Surrogate-model predictions

Compound; Case; Method; Remark; Result
sapphire (Al2O3); Si-for-Al substitution next to the Mn interstitial; estimated HSE06; shallow levels aren't counted; (3+/4+) transition level above the valence band 1.33 eV
α-GaN; I-for-N substitution next to a Lu-for-Ga substitution; ML-estimated HSE06; shallow levels aren't counted; (0/2+) transition level above the valence band 2.9 eV
monoclinic HfO2; Te-for-O substitution next to an O monovacancy; ML-estimated HSE06; shallow levels aren't counted; (4+/6+) transition level above the valence band 0.67 eV